Surrogate-model predictions

4H-SiC, single P atom replacing Si next to interstitial Li / surrogate HSE06 / binding energy of the 0 complex: 0.97 eV